Machine-learning estimates for materials that may not exist (not simulated directly).

Y5Sc24 (I-43m), Sc and Y on each other's sites, charge: 0 / ML-r2SCAN / energy cost of swapping two nearby atoms 0.07 eV
TaSbO4 (Pnna, No. 52), single Ta ↔ Sb site swap, charge: 0 / ML-r2SCAN / energy cost of swapping two nearby atoms 3.09 eV